{"compound": "TiV6Fe2", "space_group": "C2/m", "system": "(20-1) surface", "method": "ML-r2SCAN", "fluorine adsorption energy calculated with the r²SCAN functional [eV]": -2.51}
{"compound": "(100)-oriented MgCu4Sn-type MgNi4Y surface", "method": "ML-RPBE", "ΔE_H (RPBE) [eV]": -0.66}